Predictions of a model fitted to DFT for real and hypothetical materials:

CaLiRbTe₂ (I4̄m2) was studied in ML-r2SCAN+rVV10, where its electron effective mass m* equals 0.48 m_e.
Within ML-r2SCAN+rVV10, In₂ScKCl₆ (Cc) is found to have an electron effective mass m* of 5.0 m_e.
Within ML-r²SCAN, NaCa2Nb3O10 (P4/mmm) is found to have an electron effective mass m* of 0.45 m_e.
WTaBa₂O₆ (Fm3̄m) was studied in ML-r2SCAN+U, where its electron effective mass m* equals 0.64 m_e.
Within ML-r²SCAN, YBiAlRhO6 (P-1) is found to have an electron effective mass m* of 1.22 m_e.
Within ML-r2SCAN+U, Mn₄Sr₃MgO₁₂ (P6̄m2) is found to have an electron effective mass m* of 3.0 m_e.
Co₃Cr₄P₆O₂₄ (P1̄) was studied in ML-r2SCAN+rVV10, where its electron effective mass m* equals 6.9 m_e.
Within ML-r²SCAN, Sn₂Ba₂TeSeO₁₂ (P312) is found to have an electron effective mass m* of 0.53 m_e.
Within ML-r2SCAN+rVV10, MgLi₆Cl₈ (P4̄2m) is found to have an electron effective mass m* of 0.51 m_e.
NbBaAsO₆ (P3̄1c) was studied in ML-r²SCAN, where its electron effective mass m* equals 0.88 m_e.
Within ML-r2SCAN+rVV10, SnMgI₄ (C2/m) is found to have an electron effective mass m* of 0.45 m_e.
Within ML-r2SCAN+rVV10, NbRb₃Te₃Se (R3m) is found to have an electron effective mass m* of 1.22 m_e.
C₇H₁₂AlInCl₆N₂ (P2₁) was studied in ML-r2SCAN+rVV10, where its electron effective mass m* equals 4.5 m_e.
Within ML-r2SCAN+rVV10, MgSr₃Si₂O₈ (C2/c) is found to have an electron effective mass m* of 0.44 m_e.
ZrAg₃RbS₄ (P4̄3m) was studied in ML-r2SCAN+rVV10, where its electron effective mass m* equals 0.37 m_e.
In₂Sr₇O₃F₁₂ (R3) was studied in ML-r²SCAN, where its electron effective mass m* equals 1.31 m_e.